Machine-learning estimates, not calculations

SiC (space group P63mc), Ba migration by the vacancy mechanism, 4H, on C's site, paired with a vacancy of C, charge -4 by ML-r²SCAN -> migration barrier 4.09 eV
monoclinic HfO2 (space group P21/c), interstitial Cu next to interstitial Na by estimated HSE06 (remark: shallow levels aren't counted) -> ε(+3/+2) − Ev 2.12 eV
α-aluminum(III) oxide, complex of interstitial iron and a lanthanum-on-aluminum substitution (Fe(i)–La(Al)) by ML-predicted HSE06 -> binding energy of the complex (energy released on pairing) for Fermi level in the middle of the gap 0.26 eV
wurtzite gallium mononitride (space group No. 186), complex of a zinc-on-gallium substitution and a manganese-on-gallium substitution (Zn(Ga)–Mn(Ga)) by ML-estimated HSE06 -> binding energy of the complex (energy released on pairing) for (Mn(Ga)-Zn(Ga))^{-2} from Mn(Ga)^{-1} + Zn(Ga)^{-1} -0.48 eV
bixbyite diindium trioxide, complex of a selenium-on-oxygen substitution and a fluorine-on-oxygen substitution (Se(O)–F(O)) by ML-predicted HSE06 (remark: shallow levels aren't counted) -> ε(+3/+1) − Ev 1 eV
β-trisilicon tetranitride, complex of interstitial iron and a magnesium-on-silicon substitution (Fe(i)–Mg(Si)) by ML-estimated HSE06 -> binding energy of the complex (energy released on pairing) for (Mg(Si)-Fe(i))^{-2} from Mg(Si)^{-2} + Fe(i)^{0} 0.45 eV
h-boron nitride (space group No. 194), complex of interstitial hydrogen and an iron-on-boron substitution (H(i)–Fe(B)) by estimated HSE06 -> binding energy of the complex (energy released on pairing) for (Fe(B)-H(i))^{0} from Fe(B)^{-1} + H(i)^{+1} 3.06 eV
wurtzite AlN (space group P63mc), Zn on Al's site next to Zn on Al's site by ML-estimated HSE06 -> binding energy of the complex (energy released on pairing) for (Zn(Al)-Zn(Al))^{-2} from Zn(Al)^{-1} + Zn(Al)^{-1} -0.6 eV
monoclinic ZrO2 (space group P21/c), As on O's site next to F on O's site by ML-predicted HSE06 -> binding energy of the complex (energy released on pairing) for neutral pair from neutral constituents 3.18 eV
zinc blende boron monoarsenide (space group No. 216), migration of the Be(B)–V(B) pair, 2- charge state by surrogate r²SCAN -> migration barrier 3.27 eV
alpha-quartz SiO2 (space group P3221), P on O's site next to P on O's site by ML-HSE06 (remark: shallow levels aren't counted) -> ε(+1/0) − Ev 3.24 eV
beta-gallium sesquioxide (space group No. 12), complex of a strontium-on-gallium substitution and an aluminum-on-gallium substitution (Sr(Ga)–Al(Ga)) by estimated HSE06 -> binding energy of the complex (energy released on pairing) for (Al(Ga)-Sr(Ga))^{+1} from Al(Ga)^{0} + Sr(Ga)^{+1} 0.17 eV
wurtzite beryllium monoxide (space group No. 186), complex of interstitial copper and a tungsten-on-beryllium substitution (Cu(i)–W(Be)) by ML-predicted HSE06 (remark: shallow levels aren't counted) -> ε(+3/+2) − Ev 3.9 eV
B4 zinc monoxide, complex of interstitial chlorine and a titanium-on-zinc substitution (Cl(i)–Ti(Zn)) by ML-predicted HSE06 -> binding energy of the complex (energy released on pairing) for Fermi level at the valence band maximum -0.93 eV
zinc blende ZnS, complex of a tungsten-on-zinc substitution and a fluorine-on-sulfur substitution (W(Zn)–F(S)) by surrogate HSE06 -> binding energy of the complex (energy released on pairing) for Fermi level at the conduction band minimum 0.94 eV
2H-WS2 (space group P63/mmc), N on S's site next to interstitial Li by ML-predicted HSE06 -> binding energy of the complex (energy released on pairing) for (N(S)-Li(i))^{0} from N(S)^{-1} + Li(i)^{+1} 0.92 eV